# Learned estimates of DFT results for real and hypothetical materials

- monoclinic Mg3TiAgSb5 in C2: ML-r2SCAN+rVV10 E_f -0.27 eV/atom
- tetragonal Sr4Ca15Sc in P4/mmm: ML-r²SCAN E_f 0.07 eV/atom
- ScPTe in P4/nmm: ML-r²SCAN E_f -1.04 eV/atom
- Sr2PbO3 in P21/c: ML-HSE E_f -2.20 eV/atom
- Ag8GaAl2 in P21/m: ML-r²SCAN E_f -0.02 eV/atom
- monoclinic Ca7MgZn16Sb16 in C2/m: ML-HSEsol E_f -0.49 eV/atom
- tetragonal Nb4RhBi2 in I4/mcm: ML-r²SCAN E_f -0.13 eV/atom
- Li4CoF6 in Cmcm: ML-r2SCAN+U E_f -2.94 eV/atom
- monoclinic BiRuMoO7 in P2_1: ML-HSE E_f -1.34 eV/atom
- triclinic AuW23N48 in P1: ML-r²SCAN E_f -0.18 eV/atom
- hexagonal CuSnRuPt in P-62m: ML-r²SCAN E_f -0.08 eV/atom
- rhombohedral TlRhSe2 in R-3m: ML-r²SCAN E_f -0.51 eV/atom
- MnGa2TeSe3 in P1: ML-r2SCAN+rVV10 E_f -0.68 eV/atom
- tetragonal RbTbSe2 in P4/mbm: ML-r2SCAN+rVV10 E_f -2.00 eV/atom
- orthorhombic YAg7V5 in Imm2: ML-r²SCAN E_f 0.07 eV/atom
- monoclinic Li8Ta2Zn2Te9S3 in C2: ML-r²SCAN E_f -0.90 eV/atom